{"formula": "glassy Sr₀.₅₄Hf₀.₄₆O₁.₁₄N₀.₂₂", "xc": "ML-r2SCAN+rVV10", "remark": "a learned potential made the glass", "material density [g/cm³]": 6.59}
{"formula": "glassy Te₄₆Sb₃₈Si₁₆", "xc": "ML-r2SCAN+rVV10", "remark": "a learned potential made the glass", "material density [g/cm³]": 5.32}
{"formula": "glassy P₀.₃₆Si₀.₃₄Hf₀.₃O₁.₉₉N₀.₁₃", "xc": "ML-r2SCAN+rVV10", "remark": "a learned potential made the glass", "material density [g/cm³]": 4.16}
{"formula": "melt-quenched amorphous Fe₈₃Hf₁₃Al₄", "xc": "ML-DFT (r2SCAN)", "remark": "a learned potential made the glass", "material density [g/cm³]": 8.86}
{"formula": "amorphous Zn67Al30Sn3 oxide", "xc": "ML-r2SCAN+rVV10", "remark": "a learned potential made the glass", "material density [g/cm³]": 4.74}
{"formula": "glassy Se₄₇Ge₃₃Ga₂₀", "xc": "ML-r2SCAN+rVV10", "remark": "a learned potential made the glass", "material density [g/cm³]": 4.88}
{"formula": "glassy Ta₂O₅-doped Bi₂O₃ (20 mol% Ta₂O₅)", "xc": "ML-r2SCAN+rVV10", "remark": "a learned potential made the glass", "material density [g/cm³]": 8.49}
{"formula": "melt-quenched amorphous W₈₁B₁₉", "xc": "ML-DFT (r2SCAN)", "remark": "a learned potential made the glass", "material density [g/cm³]": 16.65}
{"formula": "glassy B₂O₃-SiO₂-Al₂O₃ (35.6 mol% B₂O₃ and 15.9 mol% Al₂O₃, balance SiO₂)", "xc": "ML-r2SCAN+rVV10", "remark": "a learned potential made the glass", "material density [g/cm³]": 2.12}
{"formula": "glassy N₅₂Ti₂₅W₂₃", "xc": "ML-DFT (r2SCAN)", "remark": "a learned potential made the glass", "material density [g/cm³]": 8.62}
{"formula": "glassy TiO₂-SrO (31 mol% SrO, balance TiO₂)", "xc": "ML-r2SCAN+rVV10", "remark": "a learned potential made the glass", "material density [g/cm³]": 4.10}
{"formula": "glassy Si₀.₉₁Hf₀.₀₉O₁.₇₇N₀.₁₅", "xc": "ML-r2SCAN+rVV10", "remark": "a learned potential made the glass", "material density [g/cm³]": 2.83}
{"formula": "glassy BaO-SiO₂-Al₂O₃-MgO (34.4 mol% SiO₂, 12.2 mol% MgO and 11.1 mol% Al₂O₃, balance BaO)", "xc": "ML-r2SCAN+rVV10", "remark": "a learned potential made the glass", "material density [g/cm³]": 4.00}
{"formula": "glassy ZnO-In₂O₃-ZrO₂ (29 mol% In₂O₃ and 10.3 mol% ZrO₂, balance ZnO)", "xc": "ML-r2SCAN+rVV10", "remark": "a learned potential made the glass", "material density [g/cm³]": 6.24}
{"formula": "amorphous Ir72Sc22Ta6 oxide", "xc": "ML-r2SCAN+rVV10", "remark": "a learned potential made the glass", "material density [g/cm³]": 7.72}
{"formula": "glassy Nb₂O₅-TiO₂-WO₃-SiO₂ (30.6 mol% TiO₂, 18.1 mol% WO₃ and 12.5 mol% SiO₂, balance Nb₂O₅)", "xc": "ML-r2SCAN+rVV10", "remark": "a learned potential made the glass", "material density [g/cm³]": 4.15}